ML-r2SCAN gives Hf2MnAg (Fm-3m) a r.m.s. Fermi speed of 4.42 ×10⁵ m/s.
ML-r2SCAN+rVV10 predicts that monoclinic Cu1 Mo6 Te6 (C2/m, No. 12) has a r.m.s. Fermi speed of 2.44 ×10⁵ m/s.
ML-r2SCAN gives monoclinic Ga1 Si1 V2 (P2₁/m, No. 11) a r.m.s. Fermi speed of 2.66 ×10⁵ m/s.
ML-r2SCAN predicts that monoclinic Cu1 Sn5 (Pm, No. 6) has a r.m.s. Fermi speed of 10.9 ×10⁵ m/s.
ML-r2SCAN gives ZrCo3Al2 (P4/mmm) a r.m.s. Fermi speed of 4.06 ×10⁵ m/s.
ML-r2SCAN gives hexagonal Al1 Cu1 Ga1 (P6₃/mmc, No. 194) a r.m.s. Fermi speed of 12.3 ×10⁵ m/s.
ML-r2SCAN predicts that cubic Al1 Ga1 Sb2 Zr12 (Pm3̄, No. 200) has a r.m.s. Fermi speed of 2.90 ×10⁵ m/s.
ML-r2SCAN gives orthorhombic Fe3 Hf1 Sc2 Si6 (Immm, No. 71) a r.m.s. Fermi speed of 2.06 ×10⁵ m/s.
ML-r2SCAN gives tetragonal Al4 Mn5 Nb1 (P4/mmm, No. 123) a r.m.s. Fermi speed of 3.56 ×10⁵ m/s.
ML-r2SCAN gives orthorhombic Ba1 Cu2 Zn5 (Immm, No. 71) a r.m.s. Fermi speed of 6.83 ×10⁵ m/s.
ML-r2SCAN gives orthorhombic Ir1 Mg1 Ni1 Ti2 (Ama2, No. 40) a r.m.s. Fermi speed of 2.55 ×10⁵ m/s.
ML-r2SCAN predicts that trigonal Mn1 Ni2 Sc2 Sm4 (P3m1, No. 156) has a r.m.s. Fermi speed of 1.81 ×10⁵ m/s.
ML-r2SCAN gives CuInSeS (R3m) a r.m.s. Fermi speed of 2.46 ×10⁵ m/s.
ML-r2SCAN gives tetragonal Ga1 In9 Mg2 (P4/mmm, No. 123) a r.m.s. Fermi speed of 11.9 ×10⁵ m/s.
ML-r2SCAN gives Sc2Ni2Au (P4/mbm) a r.m.s. Fermi speed of 3.77 ×10⁵ m/s.
ML-r2SCAN predicts that monoclinic Hf1 In4 Rh5 (Cm, No. 8) has a r.m.s. Fermi speed of 4.76 ×10⁵ m/s.